| Compound | Symmetry | Functional | ion-clamped dielectric constant |
|---|---|---|---|
| barium ytterbium molybdenum oxide Ba3Yb2MoO9 | C2/c, no. 15 | ML-r2SCAN and HSE06 | 4.2 |